Estimates, from a fitted model

# ML-estimated volume per atom V₀ [Å³]
H₈Se₅Sr: 18.3
RuS4N4: 19.0
NbNi2Sb: 14.6
Gd₀.₈Bi₀.₂FeO₃: 11.9
C₃Ce₂Cr: 14.6
BaCl₆Hg₆P₄: 25
BSmTl: 19.9
AlKSe₂: 28
H₇NiPC₃BrO₅: 10.8
As₂NdO₇Ti₇: 13.0
AlCo₂Zr₂: 16.1
MgSnF6: 13.5
Cl₄H₉I₃O₄Ru₃: 16.8
As2H6O10Ti: 10.5
BCsHO₉ScV₂: 14.0
Ba2Sc4Se13: 26